Rough figures, taken from calculations and perturbed at random

{"compound": "hafnon (HfSiO4)", "system": "empty O lattice site and substitutional Ti on the Hf site on neighbouring sites", "method": "approximate HSE06", "binding energy of the 0 complex [eV]": 0.76}
{"compound": "silicon", "system": "Si atom at an interstitial site beside substitutional Sb on the Si sublattice", "method": "approximate HSE06", "energy released by the reaction Sb_Si(+1) + Si_i(+1) → Sb_Si–Si_i(+2) [eV]": -0.09}